Neural-network predictions for known or invented materials (not simulated directly).

When single-layer GeSe on a Mo(110) electrode is calculated with ML-r2SCAN+rVV10, the ideal work of separation (unrelaxed) is 4.15 J/m2.
We ran ML-r2SCAN+rVV10 on monolayer WSe2 on Pt(111) and found that its ideal work of separation (unrelaxed) is 0.94 J/m2.
We ran ML-r2SCAN+rVV10 on single-layer PbI2 on an Ir(110) electrode and found that its ideal work of separation (unrelaxed) is 1.34 J/m2.
We ran ML-r2SCAN+rVV10 on single-layer HfS2 on a Co(0001) electrode and found that its ideal work of separation (unrelaxed) is 1.17 J/m2.